According to ML-r2SCAN, Pt and S on each other's sites in Pt5S4 [P21/c, monoclinic] (charge: 0) has an antisite pair formation energy (nearby sites) of 2.7 eV.
At the ML-r2SCAN level, Pd and Sb on each other's sites in Pd8InSb2 [C2/m, monoclinic] (charge: 0) shows an antisite pair formation energy (nearby sites) of 1.7 eV.
According to ML-r2SCAN, Hg and Ir on each other's sites in IrHg2Zn3 [Cmmm, orthorhombic] (charge: 0) has an antisite pair formation energy (nearby sites) of 0.8 eV.
According to ML-r2SCAN, Al and V on each other's sites in gamma-brass V5Al8 (charge: 0) has an antisite pair formation energy (nearby sites) of 0.7 eV.
At the ML-r2SCAN level, Cu and Hf on each other's sites in YHfCu4 [P4/mmm] (charge: 0) shows an antisite pair formation energy (nearby sites) of 1.8 eV.
At the ML-r2SCAN level, Ge and Ga on each other's sites in Ga2Ge7 [R-3m, rhombohedral] (charge: 0) shows an antisite pair formation energy (nearby sites) of 0.2 eV.
According to ML-r2SCAN, Na and Sr on each other's sites in NaSr3IrO6 [C2/c, monoclinic] (charge: 0) has an antisite pair formation energy (nearby sites) of 1.0 eV.
According to ML-r2SCAN, Nb and Ti on each other's sites in TiNbAuGa [Pmmm, orthorhombic] (charge: 0) has an antisite pair formation energy (nearby sites) of 0.1 eV.
At the ML-r2SCAN level, B and Ti on each other's sites in TiB2 [P6/mmm] (charge: 0) shows an antisite pair formation energy (nearby sites) of 12.5 eV.
According to ML-r2SCAN+U, Cu and Ti on each other's sites in CuTi2O4 [I41/a, tetragonal] (charge: 0) has an antisite pair formation energy (nearby sites) of 1.3 eV.
According to ML-r2SCAN, As and O on each other's sites in Zn3As2O8 [P-4n2, tetragonal] (charge: 0) has an antisite pair formation energy (nearby sites) of 7.5 eV.
At the ML-r2SCAN level, Ra and Bi on each other's sites in Ra3Bi2O6 [I4/mmm, tetragonal] (charge: 0) shows an antisite pair formation energy (nearby sites) of 1.6 eV.
According to ML-r2SCAN+rVV10, Bi and Sb on each other's sites in Bi3SbTe6 [R-3m, rhombohedral] (charge: 0) has an antisite pair formation energy (nearby sites) of 0.0 eV.
According to ML-r2SCAN, Mg and V on each other's sites in Mg7VN8 [Fm-3m, cubic] (charge: 0) has an antisite pair formation energy (nearby sites) of 0.4 eV.
According to ML-r2SCAN+rVV10, Cd and Mg on each other's sites in Cd3MgTe4 [I-42m, tetragonal] (charge: 0) has an antisite pair formation energy (nearby sites) of 0.0 eV.
According to ML-r2SCAN, In and W on each other's sites in orthorhombic In2W3O12 (charge: 0) has an antisite pair formation energy (nearby sites) of 4.9 eV.
According to ML-r2SCAN, Pt and Mg on each other's sites in MgPtP [P-6m2] (charge: 0) has an antisite pair formation energy (nearby sites) of 2.4 eV.
At the ML-r2SCAN level, S and O on each other's sites in Sc6Te3O2S [C2/m, monoclinic] (charge: 0) shows an antisite pair formation energy (nearby sites) of 1.4 eV.
According to ML-r2SCAN, Ga and Ni on each other's sites in Ni2Ga3 [P-3m1] (charge: 0) has an antisite pair formation energy (nearby sites) of 2.0 eV.
At the ML-r2SCAN level, Pd and S on each other's sites in PdS2 [C2/c, monoclinic] (charge: 0) shows an antisite pair formation energy (nearby sites) of 2.7 eV.
According to ML-r2SCAN+U, Mg and Mn on each other's sites in La2MgMnO6 [R-3, rhombohedral] (charge: 0) has an antisite pair formation energy (nearby sites) of 1.6 eV.
At the ML-r2SCAN+rVV10 level, K and Sn on each other's sites in KSn2Cl5 [I4/mcm, tetragonal] (charge: 0) shows an antisite pair formation energy (nearby sites) of 0.3 eV.
At the ML-r2SCAN level, Sr and Pt on each other's sites in Sr3PtZn2 [Pnma, orthorhombic] (charge: 0) shows an antisite pair formation energy (nearby sites) of 2.7 eV.
According to ML-r2SCAN+rVV10, Sc and Zn on each other's sites in spinel Sc2ZnSe4 (charge: 0) has an antisite pair formation energy (nearby sites) of 1.3 eV.